Machine-learning estimates for possibly hypothetical materials.

When N incorporated on the O sublattice in strontium beryllium oxide (Sr3Be2O5) [#14] is calculated with ML-DD-RSH-CAM (remark: further charges may be stable), the (0/1-) level relative to the valence band maximum is 4.17 eV.
When the (0001) face of indium borate (InBO3) [#163] is calculated with ML-r²SCAN, the valence band maximum below the vacuum level is 6.42 eV.
We ran ML-r²SCAN with HSE06 band edges on N incorporated on the O sublattice in strontium gallate (SrGa2O4) [#14] (remark: further charges may be stable) and found that its (1+/0) level relative to the valence band maximum is 2.08 eV.
We ran ML-r²SCAN on the (001) surface of Sr11Sb4Te5 [P21212] and found that its surface energy per unit area is 0.56 J/m².